# Neural-network predictions for materials that may not exist

With ML-r2SCAN+rVV10, we obtain for Cs2BaMg2Te11 (P-3m1) a hole effective mass mh* of 0.6 m₀. With ML-DFT (r2SCAN), we obtain for tetragonal PbAlBO₄ (I4̄) a hole effective mass mh* of 2.2 m₀. Calculations on orthorhombic Li₂NiSeS (Cmc2₁) with ML-DFT (r2SCAN) yield a hole effective mass mh* of 1.9 m₀. With ML-r2SCAN+rVV10, we obtain for orthorhombic RbGdMnTe₃ (Cmcm) a hole effective mass mh* of 1.1 m₀. With ML-DFT (r2SCAN), we obtain for Bi2(HPO3)3 (P-1) a hole effective mass mh* of 3.0 m₀. With ML-r2SCAN+rVV10, we obtain for monoclinic K₃Sc₂YS₆ (C2/m) a hole effective mass mh* of 0.8 m₀. Calculations on monoclinic Bi₄MnSe₇ (C2/m) with ML-r2SCAN+rVV10 yield a hole effective mass mh* of 1.0 m₀. Calculations on orthorhombic Y₄GeO₈ (Pnma) with ML-DFT (r2SCAN) yield a hole effective mass mh* of 2.2 m₀. With ML-r2SCAN+rVV10, we obtain for triclinic C₁₁H₆Cl₂FN (P1̄) a hole effective mass mh* of 7 m₀. Calculations on trigonal AcInTeO₆ (P3̄1c) with ML-DFT (r2SCAN) yield a hole effective mass mh* of 4 m₀. With ML-r2SCAN+rVV10, we obtain for monoclinic Y₄N₂Te₃ (P2₁/c) a hole effective mass mh* of 0.5 m₀. With ML-DFT (r2SCAN), we obtain for rhombohedral MgIrF₆ (R3̄) a hole effective mass mh* of 15 m₀.